Machine-learning estimates, not calculations

A vacancy on the Si sublattice as a nearest neighbour of one Na atom in an interstitial position in silicon was studied in ML-predicted HSE06, where its binding energy of the 0 complex equals 1.02 eV.
The Cl_O-N_O complex in cubic Sc2O3 (space group Ia-3) was studied in estimated HSE06, where its binding energy of the complex formed via Cl_O(+1) + N_O(+2) → Cl_O–N_O(+3) equals 0.03 eV.
A nearest-neighbor pair of a vacant O site and substitutional Lu on the Hf sublattice in ferroelectric orthorhombic HfO2 was studied in ML-HSE06, where its binding energy (attraction positive) for Lu_Hf(-1) + v_O(-2) → Lu_Hf–v_O(-3) equals -0.13 eV.
Within surrogate HSE06, the Ag_Al-Sn_Al complex in wurtzite AlN is found to have a binding energy (positive if they attract) (Ag_Al(0) + Sn_Al(+1) → Ag_Al–Sn_Al(+1)) of 0.18 eV.
Within ML-HSE06, Ba on the Si sublattice adjacent to one Li atom in place of a host Si atom in α-quartz SiO2 (space group P3221) (remark: shallow levels aren't counted) is found to have a -2/-3 level relative to the VBM of 4.77 eV.
Within surrogate HSE06, a F atom at an interstitial site beside a Cl_C substitution in diamond is found to have a binding energy (positive if they attract) (Cl_C(+3) + F_i(-1) → Cl_C–F_i(+2)) of 4.27 eV.
Within ML-predicted HSE06, the N_O-Zn_Si pair in HfSiO4 (space group I41/amd) is found to have a pair binding energy (N_O(+4) + Zn_Si(-1) → N_O–Zn_Si(+3)) of 4.51 eV.
Within surrogate HSE06, the 1NN complex of an interstitial Cu atom with Sb occupying one Al site in sapphire (Al2O3) is found to have a binding energy for E_F pinned at the conduction band's bottom of 0.92 eV.
Li replacing a Cd atom beside In in place of one Cd atom in zinc-blende CdTe was studied in surrogate HSE06, where its binding energy (positive if they attract) (In_Cd(+1) + Li_Cd(-1) → In_Cd–Li_Cd(0)) equals 0.32 eV.
Within surrogate HSE06, one Al atom in place of a host Zr atom paired with the V_Zr defect at nearest-neighbour distance in monoclinic ZrO2 is found to have a binding energy of the pair in charge state -1 of 0.79 eV.
Within surrogate r2SCAN, interstitially diffusing I with charge +3 in anatase TiO2 is found to have a migration enthalpy of 1.5 eV.
Within ML-predicted HSE06, the nearest-neighbour pair of an extra Co atom between lattice sites and the O vacancy in zircon (ZrSiO4) is found to have a binding energy with the Fermi level at the valence band's top of -1.58 eV.
A nearest-neighbor pair of tantalum replacing a boron atom and a C_B substitution in bulk hexagonal BN was studied in surrogate HSE06, where its pair binding energy (C_B(+1) + Ta_B(+2) → C_B–Ta_B(+3)) equals -1.48 eV.
Migration of interstitial Si in InGaAs2 (space group P-4m2) (ordered zinc-blende, charge 0) was studied in surrogate r2SCAN, where its energy barrier for diffusion (excluding formation) equals 0.6 eV.
Within estimated HSE06, O on C's site next to interstitial Co in 4H-SiC (space group P63mc) (remark: shallow levels aren't counted) is found to have a (+3/+2) level measured from the valence band maximum of 0.79 eV.
Within ML-estimated HSE06, Fe at a Ti site next to I at an O site in tetragonal SrTiO3 (remark: shallow levels aren't counted) is found to have a E(+4/+3) − E_VBM of 0.57 eV.
The Ba-on-Hf substitution directly beside an interstitial Cu atom in HfZrO4 (space group Pc) (an ordered alloy) was studied in ML-predicted HSE06 (remark: shallow levels aren't counted), where its +2/+1 ionization level above the VBM equals 1.09 eV.
The Te_O substitutional defect and Ca substituting for Zn on neighbouring sites in zincite (ZnO) was studied in estimated HSE06 (remark: shallow levels aren't counted), where its location of ε(+1/0) above the valence band edge equals 0.69 eV.
The Mn_Ga-Mn_Ga pair in wurtzite GaN (space group P63mc) was studied in ML-predicted HSE06, where its energy gain upon Mn_Ga(0) + Mn_Ga(0) → Mn_Ga–Mn_Ga(0) equals 0.56 eV.
In on Mg's site next to La on Mg's site in rock-salt MgO was studied in surrogate HSE06 (remark: shallow levels aren't counted), where its transition level above valence band (+2/+1) equals 5.58 eV.
The interstitial Cr atom in charge state +1 in BeO (wurtzite) was studied in ML-estimated HSE06, where its hopping barrier for long-range diffusion equals 1.51 eV.
Within estimated HSE06, F on Si's site next to Ni on Ge's site in zinc-blende SiGe (an ordered alloy) (remark: shallow levels aren't counted) is found to have a ε(0/-1) referenced to the valence band edge of 0.82 eV.
Within estimated r2SCAN, B_int in the +3 charge state in Y2O3 (space group Ia-3) (bixbyite) is found to have an energy barrier for diffusion (excluding formation) of 2.04 eV.
Au substituting Pt and migrating via a Pt vacancy in fcc Pt was studied in ML-r2SCAN, where its migration barrier equals 1.4 eV.
Interstitial Si diffusion in LaAlO3 (space group R-3c) (rhombohedral, charge +4) was studied in ML-r2SCAN, where its kinetic barrier to long-range diffusion equals 2.37 eV.
Within ML-estimated HSE06, K on W's site next to Li on W's site in 2H-WSe2 is found to have a Fermi-level-dependent binding energy at mid-gap of 2.37 eV.
Within estimated HSE06, the 1NN complex of one C atom in an interstitial position with Te occupying one N site in β-Si3N4 (remark: shallow levels aren't counted) is found to have a position of the +2/+1 level above the VBM of 1.2 eV.
Interstitial vanadium diffusion in cuprite red copper oxide (q=+5) was studied in estimated r2SCAN meta-GGA, where its migration barrier equals 0.99 eV.
A complex of Li substituting for Mo and Sn in place of one Mo atom in 2H-MoS2 was studied in estimated HSE06, where its complex binding energy with E_F at mid-gap equals 0.47 eV.
As on Ga's site next to Hf on Ga's site in zinc-blende GaAs was studied in ML-HSE06, where its charge-conserving binding energy for As_Ga(+1) + Hf_Ga(+1) → As_Ga–Hf_Ga(+2) equals -0.2 eV.
Within surrogate HSE06, a complex of an Y_Zn substitution and a S vacancy in zinc-blende ZnS is found to have a fixed-charge binding energy (q = +1) of 0.83 eV.
Si on Al's site next to interstitial Mn in zinc-blende AlAs was studied in ML-estimated HSE06, where its binding energy (positive if they attract) (Fermi level at the valence band's top) equals -0.78 eV.